Q: What does ML-HSE06 + SOC give for the InAs$_{1-x}$P$_x$ (x = 0.1875)/InAs$_{0.5}$P$_{0.25}$Sb$_{0.25}$ heterojunction, strained to InP (001) (remark: this method failed a lab check)?
A: The valence band offset ΔE$_v$ (positive if lower in InAs$_{0.5}$P$_{0.25}$Sb$_{0.25}$) is -0.34 eV.

Q: What does ML-HSE06 + SOC give for the In$_x$Ga$_{1-x}$Sb (x = 0.9375)/In$_x$Ga$_{1-x}$Sb (x = 0.25) heterojunction, strained to InAs (001) (remark: this method failed a lab check)?
A: The valence band offset ΔE$_v$ (positive if lower in In$_{0.25}$Ga$_{0.75}$Sb) is 0.20 eV.

Task: estimate the ML-HSE06 + SOC result for the In$_{0.625}$Ga$_{0.375}$As$_{0.875}$P$_{0.125}$/In$_x$Al$_{1-x}$P (x = 0.75) heterojunction, strained to In$_{0.5}$Al$_{0.5}$As (001) (remark: this method failed a lab check).
Answer: valence band offset ΔE$_v$ (positive if lower in In$_{0.75}$Al$_{0.25}$P) 0.47 eV

Task: estimate the ML-HSE06 + SOC result for the In$_{0.8125}$Al$_{0.1875}$P$_{0.8125}$Sb$_{0.1875}$/AlP$_{1-x}$Sb$_x$ (x = 0.25) heterojunction, strained to InAs (001) (remark: this method failed a lab check).
Answer: valence band offset ΔE$_v$ (positive if lower in AlP$_{0.75}$Sb$_{0.25}$) -0.04 eV

Q: What does ML-HSE06 + SOC give for the Cd$_x$Mg$_{1-x}$S (x = 0.3125)/Ge heterojunction, strained to Si$_{0.25}$Ge$_{0.75}$ (001) (remark: this method failed a lab check)?
A: The valence band offset ΔE$_v$ (positive if lower in Ge) is -2.40 eV.

Q: What does ML-HSE06 + SOC give for Al0.3125Ga0.6875As0.75P0.25/AlAs on InP(001) (remark: this method failed a lab check)?
A: The valence band offset ΔE$_v$ (positive if lower in AlAs) is 0.37 eV.

Task: estimate the ML-HSE06 + SOC result for In0.375Al0.625P/GaP0.125Sb0.875 on InP(001) (remark: this method failed a lab check).
Answer: valence band offset ΔE$_v$ (positive if lower in GaP$_{0.125}$Sb$_{0.875}$) -1.24 eV

Task: estimate the ML-HSE06 + SOC result for the Si$_{1-x}$Ge$_x$ (x = 0.09375)/Si$_{1-x}$Ge$_x$ (x = 0.6875) heterojunction, strained to Si$_{0.5}$Ge$_{0.5}$ (001) (remark: this method failed a lab check).
Answer: valence band offset ΔE$_v$ (positive if lower in Si$_{0.3125}$Ge$_{0.6875}$) -0.41 eV